A fitted model's guesses for real and hypothetical materials (not first-principles results).

Hf5Si3 in contact with GaN(000-1) was studied in ML-r²SCAN with HSE06 band edges (remark: this method failed a lab check), where its Schottky barrier Φ_n equals 0.7 eV.
The (110) surface of Cs2ZnSnS4 (space group I-4) was studied in ML-r²SCAN, where its surface energy γ equals 0.3 J/m².
the (010) monoclinic LiHg2InS4 surface (space group Cm) was studied in ML-r²SCAN, where its surface energy γ equals 0.3 J/m².
Within ML-r²SCAN, KTl3Mo2O8 (space group P63mc) is found to have a clamped-ion dielectric permittivity ε(∞) of 3.8.
F incorporated on the S sublattice in orthorhombic LiCeBiS4 (space group Imma) (in the growth that favours it most) was studied in ML-r²SCAN+rVV10 with HSE06 band edges (remark: further charges may be stable), where its formation energy ΔE_f with the Fermi level at the center of the bandgap equals 0.6 eV.
the interface of SrSnO3 with BiScO3 (substrate: PrScO3(001)) was studied in an ML model of a dielectric-dependent hybrid with spin–orbit coupling (remark: this method failed a lab check), where its conduction band offset E_c(BiScO3) − E_c(SrSnO3) equals 0.6 eV.
Within ML-r²SCAN+rVV10, the cubic CsPbBr3(100)/tetragonal AlInAs2(001) [zincblende (100)] interface (remark: this method failed a lab check) is found to have an interfacial work of separation of 0.6 J/m².
orthorhombic CsAl3P6O20 (space group Aea2) was studied in ML-r²SCAN, where its m_h equals 8 m_0.
Within ML-HSE, amorphous Mg17.2Si17.2Ta4.7O56N4.9 (remark: a learned potential made the glass) is found to have a predicted band gap E_g including band-tail states of 4.7 eV.
the (100) cubic Ag3TaS4 surface (space group P-43m) was studied in ML-r²SCAN, where its valence band maximum below the vacuum level equals 4.6 eV.
Within ML-r²SCAN+rVV10, the (20-1) surface of Cu2HgGeTe3Se (space group Cm) is found to have a surface energy γ of 0.5 J/m².
The (001) surface of Ac3La3Co2O14 (space group P-1) (from the bulk band edges) was studied in ML-r²SCAN, where its valence band maximum below the vacuum level equals 4.7 eV.
hexagonal DyYTi5NiAg3 (space group P-62m) was studied in ML-r²SCAN (remark: 4f levels left out), where its predicted energy gap equals 0.0 eV.
A dilute Ag solute in Sn (space group I41/amd) was studied in ML-r²SCAN, where its solution energy relative to the elemental solute equals 0.4 eV.
Within ML-r²SCAN+rVV10, CsNaSr3Mg6Bi3Sb4 (space group P-1) (remark: without LO-TO splitting) is found to have a top zone-centre optical mode of 272 cm⁻¹.
amorphous arsenic-selenium-sulfur (24 at.% As, 14 at.% Se and 62 at.% S) was studied in ML-HSE (remark: a learned potential made the glass), where its predicted gap without tail states equals 2.6 eV.